Machine-learning estimates, not calculations

Within ML-estimated HSE06 hybrid DFT, interstitial argon (Ar_i) diffusion in zircon-type hafnium silicate (I41/amd) (2- charge state) is found to have a migration barrier of 0.63 eV.
Within surrogate HSE06 hybrid DFT, Si on C's site next to interstitial Li in C (Fd-3m) (remark: shallow levels aren't counted) is found to have a (-/0) CTL above the VBM of 4.41 eV.
A beryllium–sulfur defect pair (Be_Si–S_C) in 3C-silicon carbide was studied in ML-estimated HSE06 hybrid DFT, where its complex binding energy (Fermi level at the valence band maximum, positive means attraction) equals 1.64 eV.
A titanium dopant on a silicon site paired with vanadium in an interstitial position in beta-silicon nitride (P63/m) was studied in estimated HSE06 hybrid DFT (remark: shallow levels aren't counted), where its (2-/-) CTL above the VBM equals 5.27 eV.